Cu2MnSiTe2S2 (C2) by ML-hybrid DFT (HSE06) => clamped-ion dielectric permittivity ε(∞) 7.42
Ge2ClF3 (P2_13) by ML-hybrid DFT (HSE06) => clamped-ion dielectric permittivity ε(∞) 3.18
ScZn3N3 (P6_3/mmc) by ML-hybrid DFT (HSE06) => clamped-ion dielectric permittivity ε(∞) 7.03
CdIn4P4S (R3m) by ML-DFT (r2SCAN) => r2SCAN high-frequency relative permittivity 8.8